At the ML model of a learned potential level, amorphous Ga34S66 shows a density of 3.0 g/cm³.

At the ML model of a learned potential level, glassy Ge26Si7Sb8Te10Se49 (at.%) shows a density of 4.5 g/cm³.

According to an ML model of a learned potential, amorphous Si82Mg18 oxynitride with 6% N has a density of 2.4 g/cm³.

According to an ML model of a learned potential, glassy (GeO2)0.93(SrO)0.07 has a density of 3.3 g/cm³.

At the ML model of a learned potential level, glassy (La2O3)0.77(SrO)0.23 shows a density of 5.5 g/cm³.

At the ML model of a learned potential level, amorphous Al69Si24Y7 oxide shows a density of 2.9 g/cm³.

According to an ML model of a learned potential, glassy Si0.55Al0.37Sr0.08O1.583N0.101 has a density of 2.7 g/cm³.

According to an ML model of a learned potential, glassy Si0.64Al0.36O0.987N0.555 has a density of 2.7 g/cm³.

According to an ML model of a learned potential, glassy (Al2O3)0.29(SiO2)0.568(TiO2)0.142 has a density of 2.6 g/cm³.

At the ML model of a learned potential level, glassy Ga12Si13Se61S14 (at.%) shows a density of 3.6 g/cm³.

At the ML model of a learned potential level, amorphous Sb62Ti38 oxynitride with 20% N shows a density of 4.9 g/cm³.

According to an ML model of a learned potential, glassy Si0.87Al0.13O1.36N0.384 has a density of 2.5 g/cm³.